Estimated by a model fitted to DFT

1. monoclinic HfO2 in P21/c, Lu on Hf's site next to Ni on Hf's site: ML-estimated hybrid DFT (HSE06) (remark: shallow levels aren't counted) E_c − ε(−3/−2) 3.72 eV
2. ZnGaInO4 in P2/m, #10, complex of the vanadium interstitial and indium-site beryllium, alloy with ordered site occupancy: ML-hybrid DFT (HSE06) (remark: shallow levels aren't counted) E_c − ε(0/+1) 0.03 eV
3. monoclinic ZrO2 in P21/c, #14, complex of zirconium-site indium and zirconium-site beryllium: surrogate hybrid DFT (HSE06) (remark: shallow levels aren't counted) E_c − ε(+1/+2) 4.88 eV
4. 4H-SiC, complex of silicon-site zinc and carbon-site palladium: ML-hybrid DFT (HSE06) (remark: shallow levels aren't counted) E_c − ε(0/+1) 2.39 eV
5. beta-Si3N4 in P63/m, #176, complex of nitrogen-site tellurium and silicon-site sodium: ML-estimated hybrid DFT (HSE06) (remark: shallow levels aren't counted) E_c − ε(−2/0) 3.19 eV
6. alpha-Al2O3, complex of the vanadium interstitial and aluminum-site hafnium: ML-estimated hybrid DFT (HSE06) (remark: shallow levels aren't counted) E_c − ε(−1/0) 1.07 eV
7. hexagonal La2O3 in P-3m1, C on O's site next to a vacancy of La: surrogate hybrid DFT (HSE06) (remark: shallow levels aren't counted) E_c − ε(−1/+1) 1.61 eV
8. tetragonal rutile SnO2, complex of tin-site zinc and tin-site manganese: ML-predicted hybrid DFT (HSE06) (remark: shallow levels aren't counted) E_c − ε(−2/−1) 0.75 eV
9. bixbyite In2O3 in Ia-3, La on In's site next to Si on In's site: ML-predicted hybrid DFT (HSE06) (remark: shallow levels aren't counted) E_c − ε(+1/+2) 2.16 eV
10. 2H-WSe2, complex of tungsten-site titanium and tungsten-site indium: ML-estimated hybrid DFT (HSE06) (remark: shallow levels aren't counted) E_c − ε(−1/0) 1.18 eV
11. ZrHfO4 in Pc, #7, complex of zirconium-site lanthanum and hafnium-site arsenic, alloy with ordered site occupancy: ML-predicted hybrid DFT (HSE06) (remark: shallow levels aren't counted) E_c − ε(+1/+2) 5.11 eV
12. InP, complex of an indium-site vacancy and indium-site gallium: ML-hybrid DFT (HSE06) (remark: shallow levels aren't counted) E_c − ε(−3/−2) 0.3 eV